Task: estimate the ML-r²SCAN result for Hf8Zr12Bi6C5N9 [P-3m1].
Answer: electrical resistivity at 300 K 30.9 micro-ohm cm

Q: What does ML-r2SCAN+U give for the (11-20) rhombohedral CoTiO3 surface [R3c]?
A: The E_surf is 1.47 J m-2.

Q: What does ML-r2SCAN+rVV10 with HSE06 band edges give for the I41md TaP(001)/Fm-3m LiBr(100) interface (remark: this method failed a lab check)?
A: The electron barrier height is 1.74 eV.

Q: What does ML-r²SCAN give for trigonal GaSiCN [P3m1] (T = 300 K)?
A: The monoisotopic lattice thermal conductivity is 234 W m-1 K-1.

Task: estimate the ML-r2SCAN+rVV10 result for the CoSi2(110)/MoSSe monolayer (Se side down) contact.
Answer: ideal work of separation (unrelaxed) 0.59 J m-2

Q: What does ML-HSE06+SOC give for In0.3125Ga0.6875As0.75Sb0.25/AlxGa1−xSb (x = 0.875), pseudomorphic on GaSb(001) (remark: this method failed a lab check)?
A: The band offset CBM(Al0.875Ga0.125Sb) − CBM(In0.3125Ga0.6875As0.75Sb0.25) is 1.19 eV.

Task: estimate the ML-HSE result for rhombohedral KGaAl2Br8 [R-3].
Answer: estimated electronic band gap 4.72 eV

Task: estimate the ML-HSE06+SOC result for Hg0.375Zn0.0625Cd0.5625Se/Hg0.25Zn0.75Te on GaSb(001) (remark: this method failed a lab check).
Answer: band offset CBM(Hg0.25Zn0.75Te) − CBM(Hg0.375Zn0.0625Cd0.5625Se) 1.20 eV